Compound  Symmetry  Case  Method  Remark  Result
K2ZrCl3F3  P-3  -  ML-DFT-r2SCAN  -  electron band mass 10.8 mₑ
RuTa electrode on HfO2, interfacial oxygen 4.5 nm⁻²  -  -  ML-DFT-r2SCAN  a learned potential made the glass  unrelaxed W_sep 3.35 J m⁻²
Cr2NiBa  F-43m  -  ML-DFT-r2SCAN  -  bulk modulus B0 49.2 GPa
Dy2O3  C2/m  point defect Mg(Dy)  ML-r2SCAN with HSE06 band edges  further charges may be stable; 4f levels left out  (0/-1) charge transition level above the VBM 0.90 eV
bilayer of BiS2  -  -  ML-r2SCAN+rVV10  this method failed a lab check  separation energy per unit area 0.374 J m⁻²
Na4LuGaSn3O11  P4/mmm  -  ML-DFT-r2SCAN  -  formation energy -2.12 eV/atom
Al3Re electrode on ZrO2, interfacial oxygen 7 nm⁻²  -  -  ML-DFT-r2SCAN  a learned potential made the glass; this method failed a lab check  gate electrode EWF 3.62 eV
Ge7OsTe16  I-4  (100) surface  ML-r2SCAN+rVV10  -  valence band maximum below the vacuum level 4.87 eV
LaRuGeN  P4/nmm  -  ML-DFT-r2SCAN  -  bulk modulus B0 142 GPa
C8H8BrNO  P-1  -  ML-r2SCAN+rVV10  -  electron band mass 5.0 mₑ
YScGe  I4/mmm  -  ML-DFT-PBEsol  -  bulk modulus B0 77 GPa
Sm4Ga2O9(010)  C2/c  -  ML-DFT-r2SCAN  -  surface energy per unit area 1.28 J m⁻²
Ti3Mn2Al5Mo  P2221  -  ML-DFT-r2SCAN  -  formation energy -0.34 eV/atom
1L SnSe2 in contact with Ag(100)  -  -  ML-r2SCAN+rVV10 with HSE06 band edges  this method failed a lab check  n-type Schottky barrier height 0.01 eV
1L WSSe (Se side down) in contact with Nb2CS2  -  -  ML-r2SCAN+rVV10 with HSE06 band edges  this method failed a lab check  n-type Schottky barrier height 1.97 eV
ZnGePS  Pca21  -  ML-DFT-r2SCAN  -  bulk modulus B0 67 GPa
interface of In0.6875Ga0.3125As0.1875P0.8125 with GaP, coherently strained to (110)-oriented GaAs  -  -  ML-HSE06 + spin-orbit coupling  this method failed a lab check  VBO (In0.6875Ga0.3125As0.1875P0.8125 − GaP) 0.13 eV
K4CoMo3O12(100)  P-1  from the bulk band edges  ML-DFT-HSE06  -  valence band maximum below the vacuum level 5.70 eV
interface of Mg0.6875Hg0.3125S with Al0.75In0.25P, coherently strained to (001)-oriented GaAs  -  -  ML-HSE06 + spin-orbit coupling  this method failed a lab check  VBO (Hg0.3125Mg0.6875S − In0.25Al0.75P) -0.91 eV
BaNaAgGe4S7  P21/m  -  ML-DFT-r2SCAN  -  predicted band gap 1.76 eV
Y2NiPd  C2/c  -  ML-DFT-r2SCAN  -  plasma frequency 3.47 eV
CoGa3 on Si(110), with segregated Sr  -  -  ML-DFT-r2SCAN  -  interface energy E_int 0.58 J m⁻²
Mn2P2O7  C2/m  T = 300 K  ML-r2SCAN+U  -  κL (isotopically pure) 3.4 W/(m K)
RuAl(100)/Cu3VSe4(100) stack  -  -  ML-r2SCAN+rVV10  this method failed a lab check  work of separation per unit area 2.44 J m⁻²